Estimated by a model fitted to DFT

diamond cubic Si (space group Fd-3m), interstitial C next to interstitial Cr; ML-predicted HSE06 hybrid DFT (remark: shallow levels aren't counted); (0/+) donor level above the valence band: 0.25 eV